Estimated by a model fitted to DFT

Formula & Method & Remark & Separation work [J/m²] \\
\hline
L12 ThRh3(100)/monoclinic SrBi2O4(100) stack & ML-estimated r²SCAN+rVV10 & this method failed a lab check: work of separation & 1.2 \\
hexagonal MoP(10-11)/corundum-type Cr2O3(0001) stack & ML-estimated r²SCAN+rVV10 & this method failed a lab check: work of separation & 2.07 \\